Compound; Functional; Remark; Energy of formation per atom [eV per atom]
Ga29Sb16S55 glass; ML-r²SCAN+D3; a learned potential made the glass; -0.51
29.9Al2O3-59.7SiO2-10.4TiO2 glass (mol%); ML-r²SCAN; a learned potential made the glass; -3.01
Si0.93Ta0.07O1.018N0.678 glass; ML-r²SCAN; a learned potential made the glass; -2.05
S28Sb9Se63 glass; ML-r²SCAN+D3; a learned potential made the glass; 0.04
As26Ge9Si18Te31Se16 glass; ML-r²SCAN+D3; a learned potential made the glass; -0.01
Ge35Se39Te26 glass; ML-r²SCAN+D3; a learned potential made the glass; -0.08
Ge26S47Se27 glass; ML-r²SCAN+D3; a learned potential made the glass; -0.18
Ge18Te15Se67 glass; ML-r²SCAN+D3; a learned potential made the glass; -0.07
78SiO2-15.9La2O3-6.1Al2O3 glass (mol%); ML-r²SCAN; a learned potential made the glass; -3.16
Ga27As9S58Se6 glass; ML-r²SCAN+D3; a learned potential made the glass; -0.45
69.6MgO-16.1Al2O3-8.1Ta2O5-6.2SiO2 glass (mol%); ML-r²SCAN; a learned potential made the glass; -2.96
Si11Ga8Te71S10 glass; ML-r²SCAN+D3; a learned potential made the glass; -0.09
Si0.87Y0.1Ti0.03O1.016N0.623 glass; ML-r²SCAN; a learned potential made the glass; -2.21
Si0.92Sc0.08O1.575N0.256 glass; ML-r²SCAN; a learned potential made the glass; -2.64
74.2SiO2-25.8Al2O3 glass (mol%); ML-r²SCAN; a learned potential made the glass; -2.97
53.1TiO2-33.9SiO2-13Al2O3 glass (mol%); ML-r²SCAN; a learned potential made the glass; -2.99
Sc0.56Si0.36Sr0.08O1.362N0.186 glass; ML-r²SCAN; a learned potential made the glass; -3.13
Si0.85Sc0.15O1.424N0.334 glass; ML-r²SCAN; a learned potential made the glass; -2.59
Sb10Si5Te85 glass; ML-r²SCAN+D3; a learned potential made the glass; 0.08
amorphous Sc55Sb45 oxide; ML-r²SCAN; a learned potential made the glass; -2.66
39.9Al2O3-47.6SiO2-12.6TiO2 glass (mol%); ML-r²SCAN; a learned potential made the glass; -3.05
amorphous As70Ge2Se24S4; ML-r²SCAN+D3; a learned potential made the glass; 0.05
Si14Te65Se21 glass; ML-r²SCAN+D3; a learned potential made the glass; -0.03
Ge10As90 glass; ML-r²SCAN+D3; a learned potential made the glass; 0.00